Estimated by a model fitted to DFT

## Im-3m Ta(110) on Pnma SrSnO3(001)
ML-predicted r2SCAN+rVV10 results
remark: this method failed a lab check: work of separation
W_sep: 4.17 J m⁻²

## film of Cr₂AlC(0001) (P6₃/mmc) on K₂SO₄(001) (Pnma)
ML-predicted r2SCAN+rVV10 results
remark: this method failed a lab check: work of separation
W_sep: 0.38 J m⁻²

## film of Nb₅Ge₃(211) (I4/mcm) on Mo(110) (Im-3m)
ML-predicted r2SCAN+rVV10 results
W_sep: 4.36 J m⁻²

## film of Hf₂Ge(101) (I4/mcm) on BaSnO₃(100) (Pm-3m)
ML-predicted r2SCAN+rVV10 results
remark: this method failed a lab check: work of separation
W_sep: 2.95 J m⁻²

## Fm-3m Co(100) on I4/mmm Ba2PbO4(001)
ML-predicted r2SCAN+rVV10 results
remark: this method failed a lab check: work of separation
W_sep: 1.78 J m⁻²

## film of GeSe(100) (Pnma) on SnO(001) (P4/nmm)
ML-predicted r2SCAN+rVV10 results
W_sep: 0.35 J m⁻²

## I4/mcm Mo5Si3(100) on Cmcm CrB(021)
ML-predicted r2SCAN+rVV10 results
W_sep: 5.94 J m⁻²

## film of Co₂MnGe(100) (Fm-3m) on La₂O₂Se(01-11) (P-3m1)
ML-predicted r2SCAN+rVV10 results
remark: this method failed a lab check: work of separation
W_sep: 1.67 J m⁻²

## film of TiB(101) (Pnma) on PtS(110) (P4₂/mmc)
ML-predicted r2SCAN+rVV10 results
remark: this method failed a lab check: work of separation
W_sep: 4.67 J m⁻²

## film of TiRe(100) (Pm-3m) on CdS(10-10) (P6₃mc)
ML-predicted r2SCAN+rVV10 results
remark: this method failed a lab check: work of separation
W_sep: 2.16 J m⁻²

## P-3m1 Ge2As2Te5(0001) on Fm-3m K2Pt(111)
ML-predicted r2SCAN+rVV10 results
W_sep: 0.35 J m⁻²

## film of LaPd₃(100) (Pm-3m) on Mo₃Si(110) (Pm-3n)
ML-predicted r2SCAN+rVV10 results
W_sep: 4.11 J m⁻²

## film of Pr₂O₃(0001) (P-3m1) on ZnF₂(110) (P4₂/mnm)
ML-predicted r2SCAN+rVV10 results
W_sep: 1.44 J m⁻²

## rutile-structured GeO₂(101)/Rh(001) interface
ML-predicted r2SCAN+rVV10 results
remark: this method failed a lab check: a work of adhesion's change between two substrates
W_sep: 2.17 J m⁻²

## I4/mmm Mn2Au(001) on Fm-3m Fe3Al(100)
ML-predicted r2SCAN+rVV10 results
W_sep: 4.12 J m⁻²

## film of KCl(100) (Fm-3m) on ZnSe(110) (F-43m)
ML-predicted r2SCAN+rVV10 results
W_sep: 0.24 J m⁻²

## I4/mcm Zr2Ni(110) on Cmcm ScGe(111)
ML-predicted r2SCAN+rVV10 results
W_sep: 2.63 J m⁻²

## film of Sr₂TiO₄(001) (I4/mmm) on BaCu₂Se₂(100) (Pnma)
ML-predicted r2SCAN+rVV10 results
W_sep: 1.09 J m⁻²

## Cd(0001) on Ti-ended Ti2GaC(0001) (211 MAX structure)
ML-predicted r2SCAN+rVV10 results
remark: this method has passed no lab check, and failed one on pairs that react
W_sep: 3.12 J m⁻²

## AgMg(110) on TiAl-ended Ti3AlN(111) (antiperovskite structure)
ML-predicted r2SCAN+rVV10 results
remark: this method has passed no lab check, and failed one on pairs that react
W_sep: 2.63 J m⁻²

## film of LaMg(100) (Pm-3m) on InP(100) (F-43m)
ML-predicted r2SCAN+rVV10 results
remark: this method failed a lab check: work of separation
W_sep: 2.86 J m⁻²

## film of IrAs₃(100) (Im-3) on PtAs₂(100) (Pa-3)
ML-predicted r2SCAN+rVV10 results
W_sep: 1.98 J m⁻²

## film of BiVO₄(11-1) (C2/c) on YOF(0001) (R-3m)
ML-predicted r2SCAN+rVV10 results
W_sep: 0.4 J m⁻²

## Pm-3m SrTl(100) on Pnma Ir3Si4(100)
ML-predicted r2SCAN+rVV10 results
W_sep: 1.99 J m⁻²